# Values estimated by a neural network for possibly hypothetical materials

ML-r2SCAN + spin-orbit coupling predicts that RaAgSeF (space group P4/nmm) has a valence spin splitting coefficient α of 0.0000 eV Å.
ML-r2SCAN + spin-orbit coupling gives Li3CoFe2O6 (space group C2/m) a valence spin splitting coefficient α of 0.0000 eV Å.
ML-r2SCAN + spin-orbit coupling predicts that C10H12S8 (space group Ima2) has a valence spin splitting coefficient α of 0.0718 eV Å.
ML-r2SCAN + spin-orbit coupling gives Na4LiBr5 (space group R-3m) a valence spin splitting coefficient α of 0.0000 eV Å.
ML-r2SCAN + spin-orbit coupling gives CaBiAlO4 (space group Cmcm) a valence spin splitting coefficient α of 0.0000 eV Å.
ML-r2SCAN + spin-orbit coupling gives Cs2ZnS2 (space group Ibam) a valence spin splitting coefficient α of 0.0000 eV Å.
ML-r2SCAN + spin-orbit coupling gives Fr2TlIn3F12 (space group R-3m) a valence spin splitting coefficient α of 0.0000 eV Å.
ML-r2SCAN + spin-orbit coupling gives LiGe3N4 (space group Imm2) a valence spin splitting coefficient α of 0.0628 eV Å.
ML-r2SCAN + spin-orbit coupling predicts that C4F8ClN (space group P21/c) has a valence spin splitting coefficient α of 0.0000 eV Å.
ML-r2SCAN + spin-orbit coupling predicts that Sr3MgO4 (space group Cmmm) has a valence spin splitting coefficient α of 0.0000 eV Å.
ML-r2SCAN + spin-orbit coupling gives Sr3Nb2O8 (space group P6/m) a valence spin splitting coefficient α of 0.0000 eV Å.
ML-r2SCAN + spin-orbit coupling predicts that KTlIn2I4 (space group P2/m) has a valence spin splitting coefficient α of 0.0000 eV Å.
ML-r2SCAN + spin-orbit coupling predicts that IrPSe4 (space group C2/m) has a valence spin splitting coefficient α of 0.0000 eV Å.
ML-r2SCAN + spin-orbit coupling gives Sr3V2S8 (space group R-3m) a valence spin splitting coefficient α of 0.0000 eV Å.
ML-r2SCAN + spin-orbit coupling gives Mg5HgO6 (space group C2/m) a valence spin splitting coefficient α of 0.0000 eV Å.
ML-r2SCAN + spin-orbit coupling predicts that Zr2Tl4CrIn6Sn2S18 (space group P-1) has a valence spin splitting coefficient α of 0.0000 eV Å.